{"formula": "KCl(110) covered by Os(0001)", "xc": "ML-r2SCAN+rVV10", "remark": "this method failed a lab check", "ideal work of separation (W_sep) [J/m²]": 0.51}
{"formula": "C16H20N10O8Zn", "sg": "P-1", "case": "(112) surface", "xc": "ML-r2SCAN+rVV10", "γ_surf [J/m²]": 0.21}
{"formula": "Pd", "case": "dilute O dopant", "xc": "ML-r2SCAN", "solution energy referenced to the solute's elemental chemical potential [eV]": 0.49}
{"formula": "Al2Mg3Ge3P8", "sg": "P-4", "xc": "ML-r2SCAN", "remark": "without LO-TO splitting", "maximum zone-center phonon frequency (no LO-TO splitting) [cm⁻¹]": 425}
{"formula": "GePuO4", "sg": "Cmmm", "xc": "ML-r2SCANh", "E_form [eV per atom]": -2.60}
{"formula": "crystalline Ti3WN4 on amorphous HfO2", "xc": "ML-r2SCAN", "remark": "a learned potential made the glass; this method failed a lab check", "metal gate effective work function [eV]": 3.70}
{"formula": "Ga3Al5Ca5Si5As2", "sg": "P3m1", "xc": "ML-PBEsol+SOC", "electrical resistivity at 300 K [μΩ cm]": 45.9}
{"formula": "FeNdO3", "sg": "No. 167", "case": "Nd/Fe site exchange, charge: 0", "xc": "ML-r2SCAN+U", "antisite pair formation energy (nearby sites) [eV]": 4.00}
{"formula": "BaPdS2", "sg": "Cmcm", "case": "P on S's site", "xc": "ML-r2SCAN+rVV10 with HSE06 band edges", "remark": "further charges may be stable", "(0/-) thermodynamic transition level above the valence band edge [eV]": 1.10}
{"formula": "TcRe4Si3", "sg": "Cmcm", "xc": "ML-r2SCAN", "elastic shear modulus [GPa]": 145}
{"formula": "AlAgSi", "sg": "Cmce", "case": "(100) surface", "xc": "ML-r2SCAN", "vacuum work function [eV]": 4.40}
{"formula": "Sr5Zn3Ge4Pt2Au3", "sg": "Amm2", "xc": "ML-r2SCAN", "plasma frequency [eV]": 3.40}